Properties predicted by machine learning for real and hypothetical materials:

formula  symmetry  theory  result
K7Sc8SbO18  C2/m  ML-r2SCAN+rVV10  heat of formation -3.05 eV per atom
P-421m BaS3(101) on Fm-3m LiI(100)  -  ML-r2SCAN+rVV10 with HSE06 band edges  valence band offset of BaS3 with respect to LiI 0.53 eV